Surrogate-model predictions

| formula | method | remark | work of separation [J/m²] |
|---|---|---|---|
| cubic TiRu(110)/tetragonal CdZnTe$_2$(112) [zincblende (110)] | estimated r²SCAN+rVV10 | this method failed a lab check: work of separation | 2.1 |
| P6/mmm BaAg5(10-10) on Fm-3m NaH(100) | estimated r²SCAN+rVV10 | this method failed a lab check: work of separation | 0.6 |
| tetragonal Mn$_3$Ga(001)/hexagonal MoC(10$\bar{1}$0) | estimated r²SCAN+rVV10 | - | 4.6 |
| cubic Pd$_3$Sn(100)/cubic LiAlSi(110) | estimated r²SCAN+rVV10 | this method failed a lab check: work of separation | 3.4 |
| I-42d ZnSnP2(100) on I4/mmm Sr3Ti2O7(001) | estimated r²SCAN+rVV10 | - | 0.5 |
| P42/mnm MoO2(101) on P63/mmc Ti3AlC2(0001) | estimated r²SCAN+rVV10 | - | 4.3 |
| cubic Ni$_3$Si(110)/trigonal AlPO$_4$(10$\bar{1}$0) | estimated r²SCAN+rVV10 | this method failed a lab check: work of separation | 0.9 |
| hexagonal ThNi$_2$(10$\bar{1}$0)/orthorhombic ZnSb(100) | estimated r²SCAN+rVV10 | this method failed a lab check: work of separation | 2.9 |
| cubic TiCoSb(110)/TiO$_2$(110) [P4$_2$/mnm] | estimated r²SCAN+rVV10 | - | 1.2 |
| Fd-3m LaRh2(100) on Pm-3m PdCu3(100) | estimated r²SCAN+rVV10 | - | 3.4 |
| P4/mcc NbTe4(100) on P2/c ZnWO4(111) | estimated r²SCAN+rVV10 | this method failed a lab check: work of separation | 0.4 |
| cubic PbF$_2$(110)/cubic CoO(100) | estimated r²SCAN+rVV10 | - | 0.8 |
| P4/mmm CoPt(001) on Pm-3m ScAl3(100) | estimated r²SCAN+rVV10 | - | 4.1 |
| trigonal Ge$_2$As$_2$Te$_5$(0001)/hexagonal CdS(0001)B | estimated r²SCAN+rVV10 | - | 0.4 |
| HfGeO$_4$(112) (scheelite type)–Cd(0001) interface | estimated r²SCAN+rVV10 | this method failed a lab check: a work of adhesion's change between two substrates | 0.9 |
| cubic LiZn(100)/hexagonal BaAgP(10$\bar{1}$0) | estimated r²SCAN+rVV10 | this method failed a lab check: work of separation | 1.2 |
| hexagonal NiAs(10$\bar{1}$0)/tetragonal In(110) | estimated r²SCAN+rVV10 | - | 1.4 |
| cubic SrPd$_2$(111)/tetragonal Ti$_2$N(110) | estimated r²SCAN+rVV10 | - | 2.6 |
| hexagonal Sr(10$\bar{1}$1)/cubic TbAs(100) | estimated r²SCAN+rVV10 | - | 1.4 |
| cubic Ta(110)/tetragonal MnGa(001) | estimated r²SCAN+rVV10 | - | 4.7 |
| tetragonal HfO$_2$(001)/tetragonal Mg$_2$NF(001) | estimated r²SCAN+rVV10 | - | 0.9 |
| HfC(001) (rock salt type)–Pt(111) interface | estimated r²SCAN+rVV10 | this method has passed no lab check, and failed one on pairs that react | 3.6 |
| cubic Na(100)/rhombohedral NaInSe$_2$(10$\bar{1}$4) | estimated r²SCAN+rVV10 | this method failed a lab check: work of separation | 0.7 |
| monoclinic Ni$_3$Sn$_4$(100)/cubic Au(111) | estimated r²SCAN+rVV10 | - | 2.5 |